orthorhombic Co12V15Gd2Si6P13 in #64 was studied in ML-r2SCAN, where its resistivity–mean free path product along the worst axis equals 44.8 ×10⁻¹⁶ Ω m².
tetragonal Au4MgSr3 in #123 was studied in ML-r2SCAN, where its volume-normalised absorption cross-section of a small spherical particle in water over 700–1350 nm equals 7.78 μm²/μm³.